Within ML-r²SCAN+rVV10 with HSE06 band edges, AlN(10−10) (wurtzite type) covered by Os(0001) is found to have a barrier height ΦBn of 3.28 eV.
Within ML-r²SCAN+rVV10 with HSE06 band edges, LiNbO3(11−20) (lithium niobate type) covered by Ag(001) is found to have a barrier height ΦBn of 0.69 eV.
Within ML-r²SCAN+rVV10 with HSE06 band edges, NaCl(110) (rock salt type) covered by Ag(001) is found to have a barrier height ΦBn of 2.62 eV.
Within ML-r²SCAN+rVV10 with HSE06 band edges, ZrO2(001) (baddeleyite structure) covered by CoAl(110) is found to have a barrier height ΦBn of 1.26 eV.
CuPd(110) on Hf-ended SrHfO3(010) (orthorhombic perovskite structure) was studied in ML-r²SCAN+rVV10 with HSE06 band edges, where its barrier height ΦBn equals 2.94 eV.
La(111) on ThO2(110) (fluorite structure) was studied in ML-r²SCAN+rVV10 with HSE06 band edges, where its barrier height ΦBn equals 1.65 eV.
NiAl(110) on Sb2O3(100) (valentinite structure) was studied in ML-r²SCAN+rVV10 with HSE06 band edges, where its barrier height ΦBn equals 1.14 eV.
BaO-terminated BaSnO3(001) (cubic perovskite type) covered by Sr(111) was studied in ML-r²SCAN+rVV10 with HSE06 band edges, where its barrier height ΦBn equals -0.74 eV.
SnO2(101) (rutile type) covered by Cu(001) was studied in ML-r²SCAN+rVV10 with HSE06 band edges, where its barrier height ΦBn equals -0.05 eV.
La-terminated La2SiO5(010) (X1 oxyorthosilicate type) covered by Ni(001) was studied in ML-r²SCAN+rVV10 with HSE06 band edges, where its barrier height ΦBn equals 2.45 eV.
YF3(010) (β-YF3 type) covered by Ru(0001) was studied in ML-r²SCAN+rVV10 with HSE06 band edges, where its barrier height ΦBn equals 3.81 eV.
WO3(010) (monoclinic tungsten trioxide type) covered by Os(0001) was studied in ML-r²SCAN+rVV10 with HSE06 band edges, where its barrier height ΦBn equals 0.02 eV.